Formula  Symmetry  Functional  Conduction-band effective mass [mₑ]
TlUSe2Cl  P21/m, No. 11  ML-r2SCAN+rVV10  7.7